All values below are estimates from a machine-learned model of what the named method would give, not calculations or measurements. Some random noise has been added.

For Te occupying one Si site at the junction of NiSi2 and Si(110) (remark: an idealized interface), the segregation energy (minimum dopant energy over interface sites minus its energy within the semiconductor) at the ML-estimated r2SCAN level of theory is -1.4 eV.
We report the ML-estimated r2SCAN interfacial dopant segregation energy for the Si-on-Ge substitution at the interface of Ge(111) with an overlayer of Y3Si5 (AlB2 type with ordered vacancies) (remark: an idealized interface) as about 0.2 eV.
Method: ML-estimated r2SCAN; property: interfacial dopant segregation energy; structure: the Te-on-Ge substitution at the buried interface of Hf3Ge2-covered Ge(110) (remark: an idealized interface); value: -2.40 eV.
In the case of a single N atom replacing Si at the interface of Si(001) with an overlayer of amorphous SiO1.22N0.52 (remark: an idealized interface; a learned potential made the glass), the segregation energy (minimum dopant energy over interface sites minus its energy within the semiconductor) from ML-estimated r2SCAN is about -1.6 eV.
Note that the ML-estimated r2SCAN segregation energy (dopant energy at the best interface site minus that inside the semiconductor) for interstitial Cr at the Si(001) face beneath a layer of amorphous B0.9Hf0.1O1.55 (remark: an idealized interface; a learned potential made the glass) is 0.0 eV.
Applied to the Zr interstitial sitting between the amorphous AlO1.29N0.14 film and the Si(001) surface (remark: an idealized interface; a learned potential made the glass), ML-estimated r2SCAN gives the segregation energy (final minus initial energy as the dopant leaves the semiconductor interior for the best interface site) as -0.1 eV.
For NbO (relaxed from COD 1010410) on Ge(111) with vanadium at an interstitial site at the interface (remark: an idealized interface), ML-estimated r2SCAN gives the best-site segregation energy (interface minus semiconductor interior) as -3.7 eV.
For the best-site segregation energy for the Cr (bcc)/Si(111) heterointerface hosting one Te atom in place of a host Si atom (remark: an idealized interface), the ML-estimated r2SCAN value is about -2.0 eV.
Note on V on Si(110) with an extra Cr atom between lattice sites at the interface (remark: an idealized interface): dopant segregation energy with ML-estimated r2SCAN is -2.54 eV.
ML-estimated r2SCAN predicts the minimum segregation energy (interface minus semiconductor interior, at the most favourable site) for O at an interstitial site where Mo3Ge (A15) meets Si(111) (remark: an idealized interface) to be about -0.3 eV.
If ML-estimated r2SCAN is used for Ti at an interstitial site at the junction of amorphous Hf0.7Al0.3O1.59N0.18 and SiGe(001) (remark: an idealized interface; a learned potential made the glass), the resulting best-site segregation energy is about -0.86 eV.
Density functional theory with ML-estimated r2SCAN puts the interfacial segregation energy (energy at the preferred interface site, taking the semiconductor interior as zero) for ScIr on Si(111) with Zn occupying one Si site at the interface (remark: an idealized interface) at -1.8 eV.
For a system consisting of Mn at an interstitial site at the amorphous ZrO1.71N0.19/SiGe3(001) interface (remark: an idealized interface; a learned potential made the glass), the ML-estimated r2SCAN interface segregation energy is about -1.0 eV.
With exchange and correlation described by ML-estimated r2SCAN, the bulk-to-interface transfer energy (dopant energy at the best interface site minus that in the semiconductor) for N substituting for Si at the junction of BaSi6 and Si(001) (remark: an idealized interface) is -2.7 eV.
